Learned estimates of DFT results (not calculations)

UCuPO (P4/nmm) was studied in ML-r2SCANh (remark: without LO-TO splitting), where its highest Γ-point phonon frequency equals 470 cm⁻¹. Within ML-DFT-r2SCAN, Cu3TaSSe3 (R3m) (remark: without LO-TO splitting) is found to have a highest Γ-point phonon frequency of 383 cm⁻¹. SrHfTiO5 (C2/c) was studied in ML-DFT-r2SCAN (remark: without LO-TO splitting), where its highest Γ-point phonon frequency equals 852 cm⁻¹. Li4CoCrO6 (C2) was studied in ML-r2SCAN+U (remark: without LO-TO splitting), where its highest Γ-point phonon frequency equals 657 cm⁻¹. C₁₇H₁₅BrO₂S (P1̄) was studied in ML-DFT-HSE06 (remark: without LO-TO splitting), where its highest Γ-point phonon frequency equals 3169 cm⁻¹. Within ML-r2SCANh, LuHf₂ZrN₅ (lutetium hafnium zirconium nitride) (Cm) (remark: without LO-TO splitting) is found to have a highest Γ-point phonon frequency of 736 cm⁻¹. Sr₂₉La₂O₃₂ (strontium lanthanum oxide) (Cmmm) was studied in ML-DFT-r2SCAN (remark: without LO-TO splitting), where its highest Γ-point phonon frequency equals 476 cm⁻¹. Within ML-r2SCAN+U, AlMoO₉P₂ (P4/ncc) (remark: without LO-TO splitting) is found to have a highest Γ-point phonon frequency of 1271 cm⁻¹. Within ML-DFT-r2SCAN, Ca₄NF₅ (Immm) (remark: without LO-TO splitting) is found to have a highest Γ-point phonon frequency of 493 cm⁻¹. Within ML-DFT-r2SCAN, Sr3AlP3 (Pnma) (remark: without LO-TO splitting) is found to have a highest Γ-point phonon frequency of 390 cm⁻¹. Ti₂NbW₃O₁₄ (titanium niobium tungsten oxide) (P1) was studied in ML-r2SCAN+U (remark: without LO-TO splitting), where its highest Γ-point phonon frequency equals 910 cm⁻¹. Within ML-DFT-r2SCAN, TiHf₇S₄N₈ (P3̄m1) (remark: without LO-TO splitting) is found to have a highest Γ-point phonon frequency of 676 cm⁻¹.